# Estimates from a network trained on simulations for known or invented materials (not calculations)

When interstitial Si in CuSiSe2 (space group I-42d) is calculated with ML-HSE06 (remark: further charges may be stable), the transition level above valence band (+1/0) is 0.73 eV.
When C(N) in SrHfN2 (space group R-3m) is calculated with ML-HSE06 (remark: further charges may be stable), the transition level above valence band (+1/0) is 0.31 eV.
We ran ML-HSE06 on F(Se) in Bi2Se3 (bismuth selenide) (space group R-3m) (remark: further charges may be stable) and found that its transition level above valence band (+1/0) is 0.80 eV.
When interstitial Sr in Li2SrBr4 (space group Cmmm) is calculated with ML-r2SCAN with HSE06 band edges (remark: further charges may be stable), the transition level above valence band (+1/0) is 5.47 eV.
We ran ML-r2SCAN with HSE06 band edges on Ba(Sr) in Ba2SrTeO6 (space group R-3) (remark: further charges may be stable) and found that its transition level above valence band (+1/0) is 0.85 eV.
We ran ML-r2SCAN with HSE06 band edges on N(O) in LiGaW2O8 (space group P2/c) (remark: further charges may be stable) and found that its transition level above valence band (+1/0) is 1.73 eV.
When In on U's site in K2Ag2US4 (space group C2/m) is calculated with ML-DD-RSH-CAM (remark: further charges may be stable), the transition level above valence band (+1/0) is 0.94 eV.
We ran ML-DD-RSH-CAM on Sc(Ba) in Ba3FeO4 (space group R-3c) (remark: further charges may be stable) and found that its transition level above valence band (+1/0) is 3.55 eV.
When F(O) in BaWO4 (barium tungstate) (space group P2_1/c) is calculated with ML-r2SCAN with HSE06 band edges (remark: further charges may be stable), the transition level above valence band (+1/0) is 3.92 eV.
We ran ML-r2SCAN with HSE06 band edges on V(Ga) in GaTiOF5 (space group P1) (remark: further charges may be stable) and found that its transition level above valence band (+1/0) is 1.82 eV.
We ran ML-DD-RSH-CAM on V(P) in BeZnSi2P4 (space group I-4) (remark: further charges may be stable) and found that its transition level above valence band (+1/0) is 0.91 eV.
We ran ML-r2SCAN+rVV10 with HSE06 band edges on O vacancy in BeTa2SiO8 (space group I-4m2) (remark: further charges may be stable) and found that its transition level above valence band (+1/0) is 4.15 eV.
When H vacancy in C3H4AlN2Cl3 (space group P-1) is calculated with ML-DD-RSH-CAM (remark: further charges may be stable), the transition level above valence band (+1/0) is 3.42 eV.
When Li(i) in ordered W0.5Mo0.5Se2 (space group Cmm2) is calculated with ML-DD-RSH-CAM (remark: further charges may be stable), the transition level above valence band (+1/0) is 1.39 eV.
We ran ML-DD-RSH-CAM on H(i) in monoclinic bismuth titanate (remark: further charges may be stable) and found that its transition level above valence band (+1/0) is 3.36 eV.
We ran ML-r2SCAN with HSE06 band edges on Co(i) in AgCoO2 (silver cobalt oxide) (space group R-3m) (remark: further charges may be stable) and found that its transition level above valence band (+1/0) is 1.74 eV.
We ran ML-r2SCAN with HSE06 band edges on N(O) in NaNdMo2O8 (space group I-4) (remark: further charges may be stable; 4f levels left out) and found that its transition level above valence band (+1/0) is 2.01 eV.
We ran ML-r2SCAN with HSE06 band edges on O(i) in Bi6SnO8(PO4)2 (space group C2) (remark: further charges may be stable) and found that its transition level above valence band (+1/0) is 0.98 eV.
We ran ML-HSE06 on N vacancy in BN (space group P63mc) (remark: further charges may be stable) and found that its transition level above valence band (+1/0) is 3.77 eV.
We ran ML-HSE06 on O vacancy in ThP2O7 (space group P21) (remark: further charges may be stable) and found that its transition level above valence band (+1/0) is 2.62 eV.
We ran ML-r2SCAN with HSE06 band edges on P(i) in BaCa4Si8P14 (space group P-1) (remark: further charges may be stable) and found that its transition level above valence band (+1/0) is 0.99 eV.
When Cr(Hf) in ordered Hf0.5Ti0.5O2 (space group I4_1/a) is calculated with ML-r2SCAN with HSE06 band edges (remark: further charges may be stable), the transition level above valence band (+1/0) is 1.43 eV.
When N vacancy in InZn7N8 (space group Cm) is calculated with ML-DD-RSH-CAM (remark: further charges may be stable), the transition level above valence band (+1/0) is 1.28 eV.
We ran ML-HSE06 on La(Ca) in Ca3Al3NbSi2O14 (space group P321) (remark: further charges may be stable) and found that its transition level above valence band (+1/0) is 4.47 eV.
When Se(Cd) in ordered CdSe0.75Te0.25 (space group R3m) is calculated with ML-r2SCAN with HSE06 band edges (remark: further charges may be stable), the transition level above valence band (+1/0) is 0.10 eV.
When Fe on Li's site in Li3BN2 (space group P21/c) is calculated with ML-DD-RSH-CAM (remark: further charges may be stable), the transition level above valence band (+1/0) is 4.41 eV.
We ran ML-r2SCAN with HSE06 band edges on Cl(O) in Ca3SiO (space group Pnma) (remark: further charges may be stable) and found that its transition level above valence band (+1/0) is 0.58 eV.
We ran ML-r2SCAN with HSE06 band edges on Mg(Cu) in CuGePS (space group R3m) (remark: further charges may be stable) and found that its transition level above valence band (+1/0) is 0.57 eV.
We ran ML-r2SCAN with HSE06 band edges on interstitial Ta in Sm2Ta2SnGe2O13 (space group P-1) (remark: further charges may be stable; 4f levels left out) and found that its transition level above valence band (+1/0) is 2.62 eV.
When S(F) in Tb2OSeF2 (space group P6_3/m) is calculated with ML-HSE06 (remark: further charges may be stable; 4f levels left out), the transition level above valence band (+1/0) is 1.16 eV.
When Zr(La) in La3Au3Bi4 (space group I-43d) is calculated with ML-HSE06 (remark: further charges may be stable), the transition level above valence band (+1/0) is 0.73 eV.
We ran ML-r2SCAN with HSE06 band edges on Ge-site vanadium in Hg2Ge2AsP3 (space group C2) (remark: further charges may be stable) and found that its transition level above valence band (+1/0) is 0.10 eV.